Values estimated by a neural network for materials that may not exist (not first-principles results):

Calculations on a vanadium-on-Li substitution in LiSi2N3 in Cmc2_1, No. 36 with ML-r²SCAN with HSE06 band edges (remark: further charges may be stable) yield a (+1/0) defect level above the top of the valence band of 3.99 eV.
With ML-r²SCAN with HSE06 band edges, we obtain for a N-on-S substitution in TlAlGeS3 in P2_1/m, No. 11 (remark: further charges may be stable) a (+1/0) defect level above the top of the valence band of 0.01 eV.
Calculations on Li on Ca's site in KCaF3 in Pnma with ML-r²SCAN with HSE06 band edges (remark: further charges may be stable) yield a (+1/0) defect level above the top of the valence band of 1.31 eV.
Calculations on an O-site vacancy in YTaO4 in I4_1/amd, No. 141 with ML-HSE (remark: further charges may be stable) yield a (+1/0) defect level above the top of the valence band of 3.67 eV.
With ML-HSE, we obtain for F on O's site in Sr3Ti2O7 in I4/mmm (remark: further charges may be stable) a (+1/0) defect level above the top of the valence band of 3.45 eV.
With ML-r²SCAN with HSE06 band edges, we obtain for a Ca-on-Ge antisite defect in CaMgGe2S6 in C2/c, No. 15 (remark: further charges may be stable) a (+1/0) defect level above the top of the valence band of 0.78 eV.
Calculations on a N-on-Sn substitution in Sr2Sn in Pnma, No. 62 with ML-HSE (remark: further charges may be stable) yield a (+1/0) defect level above the top of the valence band of 0.36 eV.
Calculations on a S-on-Zn antisite defect in Mg2ZnS3 in Cmc2_1, No. 36 with ML-DD-RSH-CAM (remark: further charges may be stable) yield a (+1/0) defect level above the top of the valence band of 1.54 eV.
Calculations on a Ta-on-Mg substitution in MgZnSeS in P3m1, No. 156 with ML-HSE (remark: further charges may be stable) yield a (+1/0) defect level above the top of the valence band of 2.39 eV.
With ML-r²SCAN with HSE06 band edges, we obtain for a Ge-on-Ba antisite defect in BaGeB2S6 in P1, No. 1 (remark: further charges may be stable) a (+1/0) defect level above the top of the valence band of 0.56 eV.
With ML-HSE, we obtain for a Pm-on-W substitution in NiWSe2Cl2 in P3m1, No. 156 (remark: further charges may be stable; 4f levels left out) a (+1/0) defect level above the top of the valence band of 0.16 eV.
With ML-r²SCAN with HSE06 band edges, we obtain for a Mn-on-N substitution in Sc2(CN2)3 in R-3c, No. 167 (remark: further charges may be stable) a (+1/0) defect level above the top of the valence band of 2.71 eV.